Values estimated by a neural network:

[ML-r2SCAN+rVV10] As₁₂P₉Se₇₉ glass (at.%) (remark: a learned potential made the glass): per-atom formation energy = 0.04 eV per atom
[an ML model of a dielectric-dependent hybrid + spin-orbit coupling] β-Al₀.₂₅Ga₁.₇₅O₃/β-Ga₂O₃ interface on β-AlIn₀.₂₅Ga₀.₇₅O₃(−201) (remark: this method failed a lab check): valence band step from β-Ga₂O₃ to β-Al₀.₂₅Ga₁.₇₅O₃ = -0.03 eV
[ML-r2SCAN+rVV10] Zn₅₈C₄₂ glass (at.%, 2.563 g/cm3) (remark: a learned potential made the glass): Young's modulus of elasticity = 160 GPa
[ML-r²SCAN] Y₂Au₃Al₆ (space group P-62m): predicted band gap Eg = 0.00 eV
[ML-r²SCAN] Zn3CdS4 (space group R3m), at 300 K: lattice contribution to thermal conductivity in the isotopically pure limit = 12.2 W m⁻¹ K⁻¹
[ML-r²SCAN] CaMg₃Ge₂ (space group C2/m): modulus of rigidity = 32.2 GPa
[ML-HSE06 + spin-orbit coupling] In₀.₈₇₅Ga₀.₁₂₅As/In₀.₆₈₇₅Ga₀.₃₁₂₅As₀.₁₈₇₅Sb₀.₈₁₂₅ interface on InAs(001) (remark: this method failed a lab check): conduction band step from In₀.₈₇₅Ga₀.₁₂₅As to In₀.₆₈₇₅Ga₀.₃₁₂₅As₀.₁₈₇₅Sb₀.₈₁₂₅ = 0.53 eV
[ML-r²SCAN] Ca₄PdCu₃ (space group Pmm2): modulus of rigidity = 20.9 GPa